Machine-learning estimates, not calculations

| compound | system | theory | long-range migration barrier [eV] |
|---|---|---|---|
| 4H-SiC | N_C bound to a nearest-neighbour C vacancy in charge state +1 | surrogate HSE06 | 4.44 |